ML-HSE06 + spin-orbit coupling predicts that the In0.0625Ga0.9375P–In0.25Al0.375Ga0.375P heterointerface, (001) orientation, at the in-plane lattice constant of AlP (remark: this method failed a lab check) has a conduction-band edge of In0.25Al0.375Ga0.375P above that of In0.0625Ga0.9375P of -0.2 eV.

an ML model of a dielectric-dependent hybrid + spin-orbit coupling predicts that the β-In0.25Ga1.75O3–β-Al1.5Ga0.5O3 heterointerface, (001) orientation, at the in-plane lattice constant of β-Al0.25Ga1.75O3 (remark: this method failed a lab check) has a valence-band edge of β-In0.25Ga1.75O3 above that of β-Al1.5Ga0.5O3 of 0.3 eV.

ML-DD-RSH-CAM predicts that the Rb_Se defect in Se2 Zr1 in P-3m1 (remark: further charges may be stable) has a (+/0) level relative to the valence band maximum of 0.9 eV.

ML-HSE06 hybrid DFT gives Al1 Li1 Se1 Te1 in R3m a predicted energy band gap of 2.8 eV.

ML-r²SCAN+rVV10, quasi-harmonic to first order gives As3 Ga2 In1 Te1 Zn1 in Pc a mean linear thermal expansion coefficient at 300 K from r2SCAN of 7 ×10⁻⁶ K⁻¹.

ML-HSE06 hybrid DFT gives the P_Cd defect in chalcopyrite CdSiP2 (remark: further charges may be stable) a (0/-) level relative to the valence band maximum of 1.4 eV.

ML-r²SCAN+rVV10 predicts that the PtTe2/1L PbI2 contact has an unrelaxed work of separation W_sep of 0.2 J/m².

ML-r²SCAN+rVV10 with HSE06 band edges gives Cu(111)/α-cristobalite-structured SiO2(001) a Schottky barrier Φn of 3.4 eV.